{"compound": "Fr2CsFeBr2F4", "space_group": "P6_3mc", "system": "at T = 300 K", "method": "ML-r²SCAN+U", "phonon frequency at which cumulative κ_lat reaches 50% of the total [1/cm]": 26}
{"compound": "Mg6ScPm(BiO3)6", "space_group": "P-1", "system": "at T = 300 K", "method": "ML-r²SCAN", "phonon frequency at which cumulative κ_lat reaches 50% of the total [1/cm]": 37}
{"compound": "sodium carbide", "space_group": "P6_3/mmc", "system": "at T = 300 K", "method": "ML-r²SCAN+rVV10", "phonon frequency at which cumulative κ_lat reaches 50% of the total [1/cm]": 100}
{"compound": "SnSbO2F", "space_group": "P2_1/m", "system": "at T = 300 K", "method": "ML-r²SCAN", "phonon frequency at which cumulative κ_lat reaches 50% of the total [1/cm]": 40}
{"compound": "Li4Ca3Si2N6", "space_group": "C2/m", "system": "at T = 300 K", "method": "ML-r²SCAN", "phonon frequency at which cumulative κ_lat reaches 50% of the total [1/cm]": 102}
{"compound": "Sr3CaHg4S8 (strontium calcium mercury sulfide)", "space_group": "Pna2_1", "system": "at T = 300 K", "method": "ML-r²SCAN+rVV10", "phonon frequency at which cumulative κ_lat reaches 50% of the total [1/cm]": 27}
{"compound": "SrAl4Sb2O12", "space_group": "I4/m", "system": "at T = 300 K", "method": "ML-r²SCAN", "phonon frequency at which cumulative κ_lat reaches 50% of the total [1/cm]": 74}
{"compound": "RhBr3", "space_group": "C2/m", "system": "at 300 K", "method": "ML-r²SCAN+rVV10", "phonon frequency at which cumulative κ_lat reaches 50% of the total [1/cm]": 43}
{"compound": "erbium tantalate", "space_group": "P2/c", "system": "at T = 300 K", "method": "ML-r²SCAN", "phonon frequency at which cumulative κ_lat reaches 50% of the total [1/cm]": 66}
{"compound": "Fe2(SeO3)(SeO4)", "space_group": "P-1", "system": "at 300 K", "method": "ML-r²SCAN", "phonon frequency at which cumulative κ_lat reaches 50% of the total [1/cm]": 47}
{"compound": "Fr2SiS3", "space_group": "P-1", "system": "at 300 K", "method": "ML-r²SCAN+rVV10", "phonon frequency at which cumulative κ_lat reaches 50% of the total [1/cm]": 21}
{"compound": "Y2Mo3O12", "space_group": "C2/c", "system": "at 300 K", "method": "ML-r²SCAN", "phonon frequency at which cumulative κ_lat reaches 50% of the total [1/cm]": 54}